These calculated values have been blurred a little, so none is exact

Task: estimate the approximate HSE result for a pair made of an O interstitial and W on the Hf site in monoclinic HfO2 (space group P21/c).
Answer: acceptor level (0/-1) above E_v 3.14 eV

Q: What does approximate HSE give for a pair made of an O interstitial and Ti on the Zr site in baddeleyite (ZrO2)?
A: The double donor level (+2/+1) above E_v is 0.87 eV.

Task: estimate the approximate HSE result for a pair made of an interstitial H atom and Zn on the Sn site in rutile SnO2.
Answer: acceptor level (0/-1) above E_v 0.99 eV

Task: estimate the approximate HSE result for O vacancy in alpha-quartz SiO2 (space group P3221).
Answer: transition level (+2/0) above E_v 2.89 eV

Task: estimate the approximate HSE result for a pair made of Hf on the Ga site and Ge on the Ga site in beta-Ga2O3 (space group C2/m) (remark: at or just beyond a band edge in HSE06).
Answer: transition level (+2/0) above E_v 4.38 eV

Q: What does approximate HSE give for a pair made of Sn on the Zn site and Li on the Zn site in wurtzite ZnO (space group P63mc) (remark: at or just beyond a band edge in HSE06)?
A: The donor level (+1/0) above E_v is 3.05 eV.

Q: What does approximate HSE give for a pair made of N on the O site and Mg on the Sc site in cubic Sc2O3?
A: The double donor level (+2/+1) above E_v is 2.5 eV.

Q: What does approximate HSE give for a pair made of an interstitial O atom and Al on the Si site in beta-Si3N4 (remark: the host may rearrange around Al_Si–O_i(-3))?
A: The transition level (-1/-3) above E_v is 2.92 eV.

Task: estimate the approximate HSE result for a pair made of Si on the C site and Cl on the C site in 4H-SiC.
Answer: triple donor level (+3/+2) above E_v 1.55 eV

Task: estimate the approximate HSE result for a pair made of Li on the Mg site and Ga on the Mg site in MgO (space group Fm-3m).
Answer: donor level (+1/0) above E_v 0.36 eV

Task: estimate the approximate HSE result for a pair made of an interstitial H atom and Sn on the Ga site in ZnGaInO4 (space group P2/m) (ordered mixed crystal).
Answer: transition level (+2/0) above E_v 2.69 eV

Q: What does approximate HSE give for a pair made of Nb on the Ti site and Al on the Ti site in anatase TiO2 (space group I41/amd)?
A: The donor level (+1/0) above E_v is 0.7 eV.

Task: estimate the approximate HSE result for a pair made of Si on the Al site and S on the N site in wurtzite AlN (remark: at or just beyond a band edge in HSE06).
Answer: transition level (0/-2) above E_v 5.69 eV

Q: What does approximate HSE give for an O vacancy in bixbyite In2O3 (space group Ia-3) (remark: at or just beyond a band edge in HSE06)?
A: The donor level (+1/0) above E_v is 2.82 eV.

Task: estimate the approximate HSE result for S on N's site next to a vacancy of Ga in wurtzite GaN (space group P63mc) (remark: S_N–v_Ga can rearrange into a lower defect).
Answer: double acceptor level (-1/-2) above E_v 1.53 eV

Task: estimate the approximate HSE result for a pair made of Ti on the Al site and La on the Al site in alpha-Al2O3.
Answer: acceptor level (0/-1) above E_v 5.9 eV

Task: estimate the approximate HSE result for a pair made of a S vacancy and Re on the Mo site in molybdenite (MoS2) (space group P63/mmc).
Answer: donor level (+1/0) above E_v -0.33 eV

Task: estimate the approximate HSE result for a pair made of Ca on the La site and Ca on the La site in rhombohedral AlLaO3.
Answer: donor level (+1/0) above E_v 0.25 eV

Q: What does approximate HSE give for Si on As's site next to Zn on Ga's site in zinc-blende GaAs (space group F-43m)?
A: The double acceptor level (-1/-2) above E_v is 0.95 eV.

Q: What does approximate HSE give for a pair made of substitutional N and substitutional Au in Si-I (remark: at or just beyond a band edge in HSE06)?
A: The double acceptor level (-1/-2) above E_v is 1.34 eV.

Q: What does approximate HSE give for a tellurium divacancy in zinc-blende CdTe?
A: The transition level (+4/+2) above E_v is 0.87 eV.

Q: What does approximate HSE give for substitutional N in cubic diamond (C)?
A: The donor level (+1/0) above E_v is 2.99 eV.

Task: estimate the approximate HSE result for F on O's site next to Ge on Y's site in cubic Y2O3 (space group Ia-3) (remark: some electrons of F_O–Ge_Y(-4) may be the host's own; the host may rearrange around F_O–Ge_Y(-4)).
Answer: transition level (-2/-4) above E_v 5.61 eV

Q: What does approximate HSE give for a pair made of an O vacancy and F on the O site in zircon-type HfSiO4?
A: The transition level (+1/-1) above E_v is 5.54 eV.

Task: estimate the approximate HSE result for a pair made of Ti on the Hf site and Al on the Hf site in ZrHfO4 (space group Pc) (ordered mixed crystal) (remark: Al_Hf–Ti_Hf can rearrange into a lower defect).
Answer: triple acceptor level (-2/-3) above E_v 5.14 eV

Q: What does approximate HSE give for a zinc–sulfur divacancy in zinc-blende ZnS (space group F-43m)?
A: The transition level (0/-2) above E_v is 2.08 eV.

Q: What does approximate HSE give for a pair made of Y on the Ge site and P on the Ge site in alpha-quartz GeO2 (remark: the host may rearrange around P_Ge–Y_Ge(-2); at or just beyond a band edge in HSE06)?
A: The transition level (0/-2) above E_v is 5.51 eV.

Q: What does approximate HSE give for a pair made of an O vacancy and N on the O site in A-La2O3 (remark: N_O–v_O(+6) has rearranged away from the named sites; N_O–v_O(+6) may not be converged; a level of N_O–v_O may be missing)?
A: The transition level (+6/+4) above E_v is 1.66 eV.

Q: What does approximate HSE give for a vacancy of Zn next to a vacancy of Zn in zinc-blende ZnSe (space group F-43m) (remark: v_Zn–v_Zn(0) can rearrange into a lower defect; the host may rearrange around v_Zn–v_Zn(0); v_Zn–v_Zn can rearrange into a lower defect)?
A: The transition level (0/-2) above E_v is 1.23 eV.

Task: estimate the approximate HSE result for Mo on W's site next to a vacancy of W in 2H-WSe2 (space group P63/mmc).
Answer: acceptor level (0/-1) above E_v 0.27 eV